ML-HSE06 hybrid DFT gives the (10-10) surface of CaMnF6 [R-3m] (from the bulk band edges) an ionization potential of 11.2 eV.
ML-r²SCAN+rVV10 predicts that Ba3Ca3ScInSb4P4(-122) surface [P1] (from the bulk band edges) has an ionization potential of 3.7 eV.
ML-HSE06 hybrid DFT predicts that the (101) surface of NaNiO [I4/mmm] (from the bulk band edges) has an ionization potential of 3.1 eV.
ML-HSE06 hybrid DFT predicts that NaTl2ScCl6(001) surface [P21/c] (from the bulk band edges) has an ionization potential of 7.4 eV.